rubidium barium protactinium oxide Rb5Ba4Pa4O16 [Cmmm] by ML-r2SCAN+rVV10 => shear modulus of elasticity 29.9 GPa
cubic TiRu(100)/cubic Bi2Sn2O7(110) interface by ML-r2SCAN+rVV10 with HSE06 band edges (remark: this method failed a lab check) => Φ_Bn 0.64 eV
calcium hafnium oxide Ca6HfO8 [Fm-3m], nitrogen-for-oxygen substitution, growth conditions most conducive to defect formation by ML-r2SCAN with HSE06 band edges (remark: further charges may be stable) => formation energy (E_F = E_g/2) 1.80 eV
ErBi on CdS(0001) by ML-r2SCAN => specific interfacial energy -1.44 J/m2
NdOF [Pnma], T = 300 K by ML-r2SCAN => isotope-pure lattice thermal conductivity (LTC) 4.2 W m-1 K-1
bilayer BiCl3 by ML-r2SCAN+rVV10 (remark: this method failed a lab check) => work of separation 0.192 J/m2
Fm-3m LiCl(100) on P63/mmc MoS2(0001) by ML-r2SCAN+rVV10 (remark: this method failed a lab check) => work of separation 0.26 J/m2
tetragonal CuAl2(110)/cubic Na2Te(111) interface by ML-r2SCAN+rVV10 with HSE06 band edges (remark: this method failed a lab check) => Φ_Bn 1.10 eV
Sr3La(BO3)3 [R-3], temperature: 300 by ML-r2SCAN => average LTC at room temperature excluding isotope scattering, from r2SCAN Boltzmann transport calculations 0.90 W m-1 K-1
a-Si-B-Hf-O-N (cation ratio Si:B:Hf = 76:14:10, N/(N+O) = 0.51) by ML-r2SCAN with HSE06's shift (remark: a learned potential made the glass; this method failed a lab check) => predicted Tauc gap 4.28 eV
Cs3K6TaNb2O12 [I-42m] by ML-r2SCAN => bulk modulus B_0 32.0 GPa
gadolinium titanium oxide Gd4Ti3O12 [P-1], interchange of one Gd atom and one Ti atom, charge: 0 by ML-r2SCAN => antisite pair formation energy (nearby sites) 1.54 eV
barium cerium niobium oxide Ba3CeNb4O15 [P4/mbm] by ML-r2SCAN+rVV10 => bulk modulus B_0 155 GPa
Nb2InNi3Ge9Ru [Immm], neutral indium vacancy, In-rich by ML-r2SCAN => formation enthalpy 0.73 eV
VTe2–BiOBr monolayer interface by ML-r2SCAN+rVV10 with HSE06 band edges (remark: this method failed a lab check) => Φ_Bn -0.01 eV
Zr2RuAs2 [C2/m] by ML-r2SCAN => predicted band gap 0.00 eV